Estimates from a network trained on simulations for known or invented materials (not calculations)

amorphous Sb46Ge6Se31Te17 by ML-r2SCAN with HSE06's shift (remark: a learned potential made the glass; this method failed a lab check) => predicted Tauc gap 0.67 eV
Bi–Zr–Nb–O glass (17.1 at.% Bi, 14.6 at.% Zr, 3.9 at.% Nb and 64.5 at.% O) by ML-r2SCAN with HSE06's shift (remark: a learned potential made the glass; this method failed a lab check) => predicted Tauc gap 3.63 eV
Nb–La–O glass (27.3 at.% Nb, 1.7 at.% La and 70.9 at.% O) by ML-r2SCAN with HSE06's shift (remark: a learned potential made the glass; this method failed a lab check) => predicted Tauc gap 4.17 eV
Al–Si–O–N glass (21.3 at.% Al, 20.5 at.% Si, 29.1 at.% O and 29.1 at.% N) by ML-r2SCAN with HSE06's shift (remark: a learned potential made the glass; this method failed a lab check) => predicted Tauc gap 4.96 eV